Output of a DFT surrogate (not first-principles results):

a-Ni-Pt-B (43 at.% Pt and 13 at.% B, balance Ni) / ML-r2SCAN (remark: a learned potential made the glass; the modulus is about 15% above a fully relaxed glass's) / Young's modulus E: 114 GPa
melt-quenched amorphous Al-La-O (cation ratio Al:La = 71:29) / ML-r2SCAN+rVV10 (remark: a learned potential made the glass) / Young's modulus E: 109 GPa
melt-quenched amorphous Lu-N (33 at.% N, balance Lu) / ML-r2SCAN (remark: a learned potential made the glass; the modulus is about 15% above a fully relaxed glass's) / Young's modulus E: 97 GPa
melt-quenched amorphous Se-Si-Sb-As (24 at.% Si, 22 at.% Sb and 21 at.% As, balance Se) / ML-r2SCAN+rVV10 (remark: a learned potential made the glass) / Young's modulus E: 26 GPa
melt-quenched amorphous Se-Sb (13 at.% Sb, balance Se) / ML-r2SCAN+rVV10 (remark: a learned potential made the glass) / Young's modulus E: 14 GPa
melt-quenched amorphous silicon aluminum lead oxide (Si$_{0.93}$Al$_{0.04}$Pb$_{0.03}$O$_{1.95}$) / ML-r2SCAN+rVV10 (remark: a learned potential made the glass) / Young's modulus E: 65 GPa
melt-quenched amorphous Al-Ge-As-Sb (30 at.% Ge, 13 at.% As and 7 at.% Sb, balance Al) / ML-r2SCAN+rVV10 (remark: a learned potential made the glass) / Young's modulus E: 79 GPa
amorphous Te oxynitride with 30% N / ML-r2SCAN+rVV10 (remark: a learned potential made the glass) / Young's modulus E: 45 GPa